Estimates, from a fitted model

# ML-estimated minimum direct gap [electronvolts]; ML-estimated formation enthalpy [eV per atom]; ML-estimated Debye temperature θ_D [kelvin]
CoSi₃P₂.₈₅Sb₀.₁₅ | 1.47 -0.38 590
FeBW₂O₈ | 1.72 -2.18 420
Tl₂Ga₂Cu₃Ni₃Se₁₀ | 0.82 -0.43 200
CoSi₂.₄Ge₀.₆P₃ | 1.47 -0.39 580
Ge₄Ga₆S₁₁Se₂ | 2.62 -0.69 260
HoAsS₄ | 2.66 -1.00 260
CuAsO₂ | 2.46 -1.02 300
Ba₂NbBiSe₆ | 1.16 -1.28 190
Pb₀.₉₄₃Na₀.₀₅₇S₂ | 1.50 -0.38 190
Sn₀.₉₄In₀.₀₆S | 1.28 -0.50 220
trigonal As₀.₇Se₀.₃ (P3₂21, No. 154) | 1.63 -0.09 190
BaCsSbSe4 | 2.11 -1.14 130
SnS0.84Se0.16 | 1.16 -0.50 220
Cd₃H₂Se₂ | 1.82 -0.24 170
SrTbCuSe3 | 2.23 -1.75 230
CdErKS₃ | 3.67 -1.66 230
Na₃TePS₃ | 2.56 -0.94 220
SbAs₂NO₆ | 4.23 -1.20 270
Ce₂PCl₃ | 2.21 -2.40 240
SrSe₃ | 1.65 -1.15 220
Cd₃SbAs | 0.09 -0.11 170
Ge0.63Sn0.37S | 1.45 -0.44 240
lutetium scandium oxide (LuScO₃) | 6.27 -3.91 490
TaNS | 1.90 -1.15 330